Within ML-r2SCAN+rVV10 with HSE06 band edges, CuZn(110)/ML Bi<sub>2</sub>Se<sub>3</sub> (remark: this method failed a lab check) is found to have a Schottky barrier to the conduction band of -0.81 eV.